{"compound": "a-Sb22Te43Se35 (at.%)", "method": "an ML model of a learned potential", "density [g/cm³]": 5.51}